Estimated by a model fitted to DFT

According to surrogate hybrid DFT (HSE06), Bi on Si's site next to interstitial Fe in diamond cubic Si (space group Fd-3m) has an Eb (positive means attraction) for (Bi_Si-Fe_i)× from Bi_Si× + Fe_i× of 0.09 eV.
At the estimated hybrid DFT (HSE06) level, Li_i–Ag_C in 4H-silicon carbide shows an Eb (positive means attraction) for (Ag_C-Li_i)′ from Ag_C′′ + Li_i• of 1.96 eV.
According to surrogate hybrid DFT (HSE06), Ta_Hf–As_Hf in o-hafnium oxide (space group Pca2_1, no. 29) has an Eb (positive means attraction) for (As_Hf-Ta_Hf)′′′′′′ from As_Hf′′′ + Ta_Hf′′′ of -0.51 eV.
According to ML-predicted hybrid DFT (HSE06), vanadium at an interstitial site neighboring a substitutional Ba impurity at the Zr site in monoclinic zirconia (space group P2_1/c, no. 14) has an Eb (positive means attraction) for (Ba_Zr-vanadium_i)′′ from Ba_Zr′′ + vanadium_i× of 0.41 eV.
At the surrogate hybrid DFT (HSE06) level, F_i–Cl_O in α-alumina shows an Eb (positive means attraction) for Fermi energy at the valence band edge of 0.42 eV.